# Neural-network predictions for real and hypothetical materials

crystal & functional & remark & n-type Schottky barrier [eV] \\
\hline
Fd-3m LaNi2(100) on 4H SiC(11-20) & ML-r2SCAN+rVV10 with HSE06 band edges & this method failed a lab check & 1.73 \\
Ti(0001) [P6$_{3}$/mmc]/SiO$_{2}$(110) [I$\bar{4}$2d] stack & ML-r2SCAN+rVV10 with HSE06 band edges & this method failed a lab check & 2.50 \\
Mg(0001) [P6$_{3}$/mmc]/NdPO$_{4}$(010) [P2$_{1}$/c] stack & ML-r2SCAN+rVV10 with HSE06 band edges & this method failed a lab check; 4f levels left out & 2.35 \\
Al(100) [Fm$\bar{3}$m]/MgSiN$_{2}$(010) [Pna2$_{1}$] stack & ML-r2SCAN+rVV10 with HSE06 band edges & this method failed a lab check & 2.38 \\
TbTe(100) [Fm$\bar{3}$m]/Mg$_{3}$Sb$_{2}$(0001) [P$\bar{3}$m1] stack & ML-r2SCAN+rVV10 with HSE06 band edges & this method failed a lab check; 4f levels left out & -0.05 \\
NiSb$_{2}$(010) [Pnnm]/CdS(10$\bar{1}$0) [P6$_{3}$mc] stack, lattice match 2 & ML-r2SCAN+rVV10 with HSE06 band edges & this method failed a lab check & 0.54 \\
Ta$_{2}$N(10$\bar{1}$0) [P$\bar{3}$1m]/YOF(0001) [R$\bar{3}$m] stack & ML-r2SCAN+rVV10 with HSE06 band edges & this method failed a lab check & 1.97 \\
Co$_{2}$MnSi(110) [Fm$\bar{3}$m]/CaNb$_{2}$O$_{6}$(010) [Pbcn] stack & ML-r2SCAN+rVV10 with HSE06 band edges & this method failed a lab check & 1.21 \\
Fm-3m Al(100) on P-1 Te3SeO8(001) & ML-r2SCAN+rVV10 with HSE06 band edges & this method failed a lab check & 1.08 \\
Fd-3m SrPd2(100) on Cmce Ba5Sb4(001) & ML-r2SCAN+rVV10 with HSE06 band edges & this method failed a lab check & 0.28 \\
NiSi$_{2}$(110) [Fm$\bar{3}$m]/HfSiO$_{4}$(100) [I4$_{1}$/amd] stack & ML-r2SCAN+rVV10 with HSE06 band edges & this method failed a lab check & 2.46 \\
Pm-3m TmIn3(100) on R-3c Al2O3(0001), fit 2 & ML-r2SCAN+rVV10 with HSE06 band edges & this method failed a lab check; 4f levels left out & 3.58 \\